the LaGaO₃/Bi₀.₅La₀.₅ScO₃ heterojunction, pseudomorphic on SrTiO₃(001) was studied in an ML model of a dielectric-dependent hybrid + spin-orbit coupling (remark: this method failed a lab check), where its ΔE_v (LaGaO₃ relative to La₀.₅Bi₀.₅ScO₃) equals -1.00 eV.
K0.5Na0.5NbO3/LaGa0.75Sc0.25O3 on BaTiO3(001) was studied in an ML model of a dielectric-dependent hybrid + spin-orbit coupling (remark: this method failed a lab check), where its ΔE_v (K₀.₅Na₀.₅NbO₃ relative to LaGa₀.₇₅Sc₀.₂₅O₃) equals 0.14 eV.
Within an ML model of a dielectric-dependent hybrid + spin-orbit coupling, LaAl0.5Sc0.5O3/LaGa0.5Sc0.5O3 on SrTiO3(001) (remark: this method failed a lab check) is found to have a ΔE_v (LaAl₀.₅Sc₀.₅O₃ relative to LaGa₀.₅Sc₀.₅O₃) of -0.02 eV.
LaAl0.25In0.75O3/Ba0.5Sr0.5Zr0.75Sn0.25O3 on PbZr0.5Hf0.5O3(001) was studied in an ML model of a dielectric-dependent hybrid + spin-orbit coupling (remark: this method failed a lab check), where its ΔE_v (LaAl₀.₂₅In₀.₇₅O₃ relative to Ba₀.₅Sr₀.₅Zr₀.₇₅Sn₀.₂₅O₃) equals 0.66 eV.
the Sr₀.₅Pb₀.₅Zr₀.₂₅Sn₀.₇₅O₃/NaSbO₃ heterojunction, pseudomorphic on GdScO₃(001) was studied in an ML model of a dielectric-dependent hybrid + spin-orbit coupling (remark: this method failed a lab check), where its ΔE_v (Sr₀.₅Pb₀.₅Zr₀.₂₅Sn₀.₇₅O₃ relative to NaSbO₃) equals 1.30 eV.
the SrSnO₃/BiYO₃ heterojunction, pseudomorphic on GdScO₃(001) was studied in an ML model of a dielectric-dependent hybrid + spin-orbit coupling (remark: this method failed a lab check), where its ΔE_v (SrSnO₃ relative to BiYO₃) equals -1.86 eV.
the Sr₀.₅Ba₀.₅TiO₃/AgTaO₃ heterojunction, pseudomorphic on KTa₀.₅Sb₀.₅O₃(001) was studied in an ML model of a dielectric-dependent hybrid + spin-orbit coupling (remark: this method failed a lab check), where its ΔE_v (Ba₀.₅Sr₀.₅TiO₃ relative to AgTaO₃) equals -0.23 eV.
the SrGe₀.₅Hf₀.₅O₃/Ca₀.₅Sr₀.₅SnO₃ heterojunction, pseudomorphic on PbSnO₃(001) was studied in an ML model of a dielectric-dependent hybrid + spin-orbit coupling (remark: this method failed a lab check), where its ΔE_v (SrHf₀.₅Ge₀.₅O₃ relative to Sr₀.₅Ca₀.₅SnO₃) equals 0.29 eV.